Estimated by a model fitted to DFT

We ran ML-estimated r2SCAN+rVV10 on rhombohedral Y2C(10-14) on top of orthorhombic HfSi(110) and found that its interfacial work of separation is 2.1 J/m2. When tetragonal Mo3B2(100) on top of tetragonal KGa3(112) is calculated with ML-estimated r2SCAN+rVV10 (remark: this method failed a lab check: work of separation), the interfacial work of separation is 2.7 J/m2. We ran ML-estimated r2SCAN+rVV10 on fcc Ag(110) on top of chalcopyrite AgGaTe2(110) (remark: this method failed a lab check: work of separation) and found that its interfacial work of separation is 1 J/m2. When C15 MgCu2(100) on top of orthorhombic InOF(011) is calculated with ML-estimated r2SCAN+rVV10 (remark: this method failed a lab check: work of separation), the interfacial work of separation is 2.1 J/m2. We ran ML-estimated r2SCAN+rVV10 on Pt3Sn(111) on ZrSiO4(101) (zircon structure) (remark: this method failed a lab check: a work of adhesion's change between two substrates) and found that its interfacial work of separation is 1.3 J/m2. When trigonal Co2AlSi2(01-11) on top of rhombohedral HgIn(11-20) is calculated with ML-estimated r2SCAN+rVV10, the interfacial work of separation is 1.7 J/m2. We ran ML-estimated r2SCAN+rVV10 on hexagonal Tc(0001) on top of antifluorite Rh2P(111) and found that its interfacial work of separation is 3.4 J/m2. We ran ML-estimated r2SCAN+rVV10 on orthorhombic FeAl3Si2(001) on top of chalcopyrite-type CuPN2(101) (remark: this method failed a lab check: work of separation) and found that its interfacial work of separation is 3.1 J/m2. We ran ML-estimated r2SCAN+rVV10 on an Ag(001) coating on TiSi(110) (remark: this method has passed no lab check, and failed one on pairs that react) and found that its interfacial work of separation is 2 J/m2. When I4/mmm MoSi2(110) on R-3m Bi3Se4(0001) is calculated with ML-estimated r2SCAN+rVV10, the interfacial work of separation is 1.3 J/m2. When P6/mmm TaB2(10-11) on F-43m InSb(110) is calculated with ML-estimated r2SCAN+rVV10 (remark: this method failed a lab check: work of separation), the interfacial work of separation is 1.1 J/m2. When fcc Pt(111) on top of cubic SrF2(111) is calculated with ML-estimated r2SCAN+rVV10 (remark: this method failed a lab check: work of separation), the interfacial work of separation is 0.6 J/m2. When cubic RuAl(100) on top of hexagonal WC(11-20) is calculated with ML-estimated r2SCAN+rVV10, the interfacial work of separation is 6 J/m2. When a Ga(010) coating on BaO-terminated BaZrO3(001) is calculated with ML-estimated r2SCAN+rVV10 (remark: this method failed a lab check: a work of adhesion's change between two substrates), the interfacial work of separation is 0.8 J/m2. When rock-salt CdO(100) on top of orthorhombic Si2CN4(100) is calculated with ML-estimated r2SCAN+rVV10, the interfacial work of separation is 1.9 J/m2. We ran ML-estimated r2SCAN+rVV10 on Pm-3m TiRe(100) on P6/mmm ThNi2(10-10) and found that its interfacial work of separation is 5.5 J/m2. When C15 YPt2(111) on top of rhombohedral TlSbTe2(0001) is calculated with ML-estimated r2SCAN+rVV10 (remark: this method failed a lab check: work of separation), the interfacial work of separation is 1.3 J/m2. We ran ML-estimated r2SCAN+rVV10 on CsCl-type YbPd(111) on top of fcc Cu(111) and found that its interfacial work of separation is 2.8 J/m2. When monoclinic ZnWO4(110) on top of cubic BeSe(110) is calculated with ML-estimated r2SCAN+rVV10, the interfacial work of separation is 0.8 J/m2. When I4/mcm Mo5Si3(110) on C2/m MgV2O6(001) is calculated with ML-estimated r2SCAN+rVV10 (remark: this method failed a lab check: work of separation), the interfacial work of separation is 1.8 J/m2. When hexagonal VB2(10-11) on top of B27-TiB(101) is calculated with ML-estimated r2SCAN+rVV10, the interfacial work of separation is 5.4 J/m2. We ran ML-estimated r2SCAN+rVV10 on monoclinic Ni3Sn4(001) on top of rhombohedral Pt3Te4(0001) and found that its interfacial work of separation is 1 J/m2. When rhombohedral GeSb2Te4(0001) on top of tetragonal Tb2O2Te(101) is calculated with ML-estimated r2SCAN+rVV10, the interfacial work of separation is 0.4 J/m2. We ran ML-estimated r2SCAN+rVV10 on hexagonal Ta3AlC2(0001) on top of monoclinic Pt3Si(11-1) and found that its interfacial work of separation is 4.9 J/m2. When hexagonal AuSn(10-11) on top of cubic FeNi3(110) is calculated with ML-estimated r2SCAN+rVV10, the interfacial work of separation is 3.1 J/m2. When trigonal Ta2C(01-11) on top of fcc Ag(100) is calculated with ML-estimated r2SCAN+rVV10, the interfacial work of separation is 2.6 J/m2. When tetragonal LiOH(001) on top of cubic MgTe2(100) is calculated with ML-estimated r2SCAN+rVV10, the interfacial work of separation is 0.2 J/m2. We ran ML-estimated r2SCAN+rVV10 on a Cu(001) coating on NaTaO3(010) (remark: this method failed a lab check: a work of adhesion's change between two substrates) and found that its interfacial work of separation is 0.7 J/m2. When hexagonal C(0001) on top of hexagonal Ru(10-10) is calculated with ML-estimated r2SCAN+rVV10, the interfacial work of separation is 0.8 J/m2. We ran ML-estimated r2SCAN+rVV10 on Bi(0001) on Mo2B(101) (CuAl2 structure) (remark: this method has passed no lab check, and failed one on pairs that react) and found that its interfacial work of separation is 1.9 J/m2. We ran ML-estimated r2SCAN+rVV10 on P6/mmm LaZn5(11-21) on P63/mmc Ru(10-10) and found that its interfacial work of separation is 3.8 J/m2. When trigonal ZrTe2(0001) on top of Heusler Co2FeGa(100) is calculated with ML-estimated r2SCAN+rVV10, the interfacial work of separation is 1.4 J/m2.